A fitted model's guesses for possibly hypothetical materials (not first-principles results).

Formula	Symmetry	Case	Method	Remark	Result
film of LaPb3 on BP (001)	-	-	ML-r2SCAN meta-GGA	-	interface energy 0.51 J/m²
orthorhombic Sr2SiO4	Pnma	-	ML-r2SCAN meta-GGA	-	static dielectric constant 8.3
orthorhombic SnZn3O4 (010) surface	Pmn2_1	-	ML-r2SCAN meta-GGA	-	ionization potential 5.47 eV
melt-quenched amorphous Si0.8Y0.13Mg0.07O1.865	-	-	ML-r2SCAN meta-GGA	a learned potential made the glass	formation energy -3.02 eV/atom
tetragonal P3Cu4Br5 (101) surface	P4_2/mmc	-	ML-r²SCAN+rVV10	-	surface energy 0.28 J/m2
melt-quenched amorphous Si0.51B0.22Na0.21Al0.06O1.545	-	-	ML-r²SCAN+rVV10	a learned potential made the glass	Young's modulus 47.8 GPa
Mn	I-43m	dilute Sn solute	ML-r2SCAN meta-GGA	-	heat of solution from its element -0.26 eV
BaYO(BO3)	C2/m	-	ML-HSE06 hybrid DFT	-	predicted band gap 5.61 eV